Task: estimate the ML-r2SCAN+rVV10 result for amorphous tin aluminum silicon indium oxide (Sn₀.₃₈Al₀.₃₅Si₀.₁₄In₀.₁₃O₁.₇₆) (remark: a learned potential made the glass).
Answer: density 5.03 g/cm³

Task: estimate the ML-r2SCAN+rVV10 result for amorphous Sn55Nb33S12 oxide (remark: a learned potential made the glass).
Answer: density 5.28 g/cm³

Q: What does ML-r2SCAN+rVV10 give for amorphous lanthanum aluminum titanium oxide (La₀.₆₅Al₀.₂₈Ti₀.₀₇O₁.₅₃₅) (remark: a learned potential made the glass)?
A: The density is 5.45 g/cm³.

Q: What does ML-r2SCAN+rVV10 give for amorphous Se-Ti-Sb (30 at.% Ti and 23 at.% Sb, balance Se) (remark: a learned potential made the glass)?
A: The density is 5.06 g/cm³.

Q: What does ML-r2SCAN meta-GGA give for amorphous Fe-B-Al-Hf (30 at.% B, 14 at.% Al and 12 at.% Hf, balance Fe) (remark: a learned potential made the glass)?
A: The density is 7.74 g/cm³.

Q: What does ML-r2SCAN+rVV10 give for amorphous Si52Ti26B22 oxide (remark: a learned potential made the glass)?
A: The density is 2.46 g/cm³.

Task: estimate the ML-r2SCAN meta-GGA result for amorphous Co-Sc-Nb (20 at.% Sc and 18 at.% Nb, balance Co) (remark: a learned potential made the glass).
Answer: density 7.28 g/cm³

Task: estimate the ML-r2SCAN+rVV10 result for amorphous aluminum gallium zirconium indium oxide (Al₀.₄₂Ga₀.₂₅Zr₀.₁₈In₀.₁₅O₁.₅₉) (remark: a learned potential made the glass).
Answer: density 4.72 g/cm³

Q: What does ML-r2SCAN+rVV10 give for amorphous Si62Ba19Mg19 oxynitride with 54% N (remark: a learned potential made the glass)?
A: The density is 3.56 g/cm³.

Task: estimate the ML-r2SCAN+rVV10 result for amorphous zinc tantalum aluminum gallium oxide (Zn₀.₂₉Ta₀.₂₆Al₀.₂₄Ga₀.₂₁O₁.₆₁₅) (remark: a learned potential made the glass).
Answer: density 5.85 g/cm³

Task: estimate the ML-r2SCAN+rVV10 result for amorphous B94Nb6 oxide (remark: a learned potential made the glass).
Answer: density 2.14 g/cm³

Task: estimate the ML-r2SCAN+rVV10 result for amorphous Ge82In10Fe8 oxide (remark: a learned potential made the glass).
Answer: density 4.07 g/cm³